Values estimated by a neural network (not calculations).

H6Si2O in P2_12_12_1 / ML-r2SCAN with spin–orbit coupling / spin-splitting parameter α of the conduction band 0.0529 eV Å
RbGaMgSe3 in Cmcm / ML-r2SCAN with spin–orbit coupling / spin-splitting parameter α of the conduction band 0.0000 eV Å
Ti5H9Br3O2 in P321 / ML-r2SCAN with spin–orbit coupling / spin-splitting parameter α of the conduction band 0.0900 eV Å
C18H20Br8O2Pt in P-1 / ML-r2SCAN with spin–orbit coupling / spin-splitting parameter α of the conduction band 0.0000 eV Å
HfZr2O6 in Pca2_1 / ML-r2SCAN with spin–orbit coupling / spin-splitting parameter α of the conduction band 0.1325 eV Å
K2LiGaAs2 in Ibam / ML-r2SCAN with spin–orbit coupling / spin-splitting parameter α of the conduction band 0.0000 eV Å
BaSnTeAs3F3 in P4mm / ML-r2SCAN with spin–orbit coupling / spin-splitting parameter α of the conduction band 0.2562 eV Å
K18Na12Pb5Cl40 in Fm-3m / ML-r2SCAN with spin–orbit coupling / spin-splitting parameter α of the conduction band 0.0000 eV Å
Cs4TeS in P4/mmm / ML-r2SCAN with spin–orbit coupling / spin-splitting parameter α of the conduction band 0.0000 eV Å
Rb2BaZrS4 in Imma / ML-r2SCAN with spin–orbit coupling / spin-splitting parameter α of the conduction band 0.0000 eV Å
K3SbO4 in P-1 / ML-r2SCAN with spin–orbit coupling / spin-splitting parameter α of the conduction band 0.0000 eV Å
Ca3Al2F12 in P4/mbm / ML-r2SCAN with spin–orbit coupling / spin-splitting parameter α of the conduction band 0.0000 eV Å
Lu2CrH6 in Fm-3m / ML-r2SCAN with spin–orbit coupling / spin-splitting parameter α of the conduction band 0.0000 eV Å
K2UGe4O12 in P-1 / ML-r2SCAN with spin–orbit coupling / spin-splitting parameter α of the conduction band 0.0000 eV Å
BeScAlTe4 in I-4 / ML-r2SCAN with spin–orbit coupling / spin-splitting parameter α of the conduction band 0.0857 eV Å
Sr7GeN6 in Pbcn / ML-r2SCAN with spin–orbit coupling / spin-splitting parameter α of the conduction band 0.0000 eV Å
TlSbP2S6 in P21/c / ML-r2SCAN with spin–orbit coupling / spin-splitting parameter α of the conduction band 0.0000 eV Å
Na8HfZn3Te9 in Pbcm / ML-r2SCAN with spin–orbit coupling / spin-splitting parameter α of the conduction band 0.0000 eV Å
Ca3Mg5F16 in C2/c / ML-r2SCAN with spin–orbit coupling / spin-splitting parameter α of the conduction band 0.0000 eV Å
Si31C33 in P-43m / ML-r2SCAN with spin–orbit coupling / spin-splitting parameter α of the conduction band 0.0000 eV Å
AuGa5Te8 in C2 / ML-r2SCAN with spin–orbit coupling / spin-splitting parameter α of the conduction band 0.4504 eV Å
Cd8In3Ag4AuO16 in P2_1/c / ML-r2SCAN with spin–orbit coupling / spin-splitting parameter α of the conduction band 0.0000 eV Å
KAgLa2H8 in P2/m / ML-r2SCAN with spin–orbit coupling / spin-splitting parameter α of the conduction band 0.0000 eV Å
BaGdCl5 in C2/c / ML-r2SCAN with spin–orbit coupling / spin-splitting parameter α of the conduction band 0.0000 eV Å
KInF4 in P2_1/c / ML-r2SCAN with spin–orbit coupling / spin-splitting parameter α of the conduction band 0.0000 eV Å
Rb2TiAg2P2S8 in C2/m / ML-r2SCAN with spin–orbit coupling / spin-splitting parameter α of the conduction band 0.0000 eV Å
CdPdTeO6 in P-31c / ML-r2SCAN with spin–orbit coupling / spin-splitting parameter α of the conduction band 0.0000 eV Å
LiFrGeS3 in P2_1 / ML-r2SCAN with spin–orbit coupling / spin-splitting parameter α of the conduction band 0.0859 eV Å
ZnAl2SiO6 in P2/c / ML-r2SCAN with spin–orbit coupling / spin-splitting parameter α of the conduction band 0.0000 eV Å
Pb2P2O7 in P-1 / ML-r2SCAN with spin–orbit coupling / spin-splitting parameter α of the conduction band 0.0000 eV Å
V4S10 in P-1 / ML-r2SCAN with spin–orbit coupling / spin-splitting parameter α of the conduction band 0.0000 eV Å
NaLiTe in P4/nmm / ML-r2SCAN with spin–orbit coupling / spin-splitting parameter α of the conduction band 0.0000 eV Å